Estimated by a model fitted to DFT

Within ML-predicted HSE06, substitutional zinc on the silicon sublattice beside substitutional bromine on the silicon sublattice in SiGe, ordered as zinc blende (the real alloy is random) is found to have a complex binding energy, Br_Si(+1) + Zn_Si(-2) → Br_Si–Zn_Si(-1) of 0.82 eV.

Within ML-HSE06, P on O's site next to Ta on Hf's site in o-HfO2 (Pca21) is found to have a binding energy (attraction positive) for P_O(-1) + Ta_Hf(-3) → P_O–Ta_Hf(-4) of 0.37 eV.

Within surrogate HSE06, an O_Si substitution beside hafnium substituting for silicon in α-quartz SiO2 (P3221) is found to have a binding energy (positive if they attract) (Fermi level at the valence band's top) of 0.97 eV.

Within estimated HSE06, one Zn atom in place of a host Ge atom as a nearest neighbour of the C-on-Ge substitution in rutile GeO2 is found to have a binding energy in the neutral charge state of 1.01 eV.

A single O interstitial and a single Li interstitial side by side in bixbyite In2O3 (Ia-3) was studied in estimated HSE06, where its reaction energy gain for Li_i(+1) + O_i(+1) → Li_i–O_i(+2) equals -0.2 eV.

A complex of the Cl-on-C substitution and the Mo-on-C substitution at nearest-neighbour separation in 4H-SiC was studied in ML-HSE06, where its binding energy for Cl_C(+1) + Mo_C(0) → Cl_C–Mo_C(+1) equals 0.67 eV.

Within surrogate HSE06, the nearest-neighbour configuration of an extra Ga atom between lattice sites and a vacancy on the In sublattice in InGaZnO4 (P2/m) (an ordered alloy) is found to have a binding energy evaluated at the conduction band's bottom of 4.75 eV.

Within ML-estimated HSE06, Ag on Zn's site next to Na on Zn's site in zinc-blende ZnS is found to have a binding energy (positive if they attract) (between neutral defects) of 0.55 eV.

The nearest-neighbour configuration of S occupying one N site and W occupying one Ga site in wurtzite GaN was studied in ML-HSE06, where its binding energy (positive if they attract) (S_N(+1) + W_Ga(+3) → S_N–W_Ga(+4)) equals -1.85 eV.

Within estimated HSE06, As on O's site next to a vacancy of Zr in zircon, ZrSiO4 is found to have a binding energy in the neutral charge state of 7.57 eV.

Within surrogate HSE06, a nearest-neighbor pair of Hf at a La site and a C_O substitution in hexagonal La2O3 (P-3m1) is found to have a complex binding energy, C_O(+4) + Hf_La(+1) → C_O–Hf_La(+5) of 0.59 eV.

Within ML-estimated HSE06, Re on the Ca sublattice immediately neighbouring the H interstitial in α-CaF2 is found to have a binding energy for E_F pinned at mid-gap of 0.19 eV.